# Predictions of a model fitted to DFT for real and hypothetical materials

* Cl5 Cu1 K2 (I4mm): ML-DFT-r2SCAN electron band mass 3 m_e